Nb<sub>3</sub>In contact on InGaAs<sub>2</sub>(110); ML-r²SCAN with HSE06 band edges (remark: this method failed a lab check); barrier height Φ<sub>Bn</sub> -0.1 eV
Cu<sub>2</sub>Mo<sub>3</sub>AsPS<sub>4</sub> (Pm); ML-PBEsol; room-temperature resistivity 59 μΩ·cm
zirconium manganese germanide Zr<sub>2</sub>Mn<sub>3</sub>Ge<sub>4</sub> (Pnma), (0 2 1) slab; ML-r²SCAN; surface energy per unit area 1.5 J/m2
disodium metasilicate (P3<sub>1</sub>12); ML-HSE06; optical dielectric constant 2.3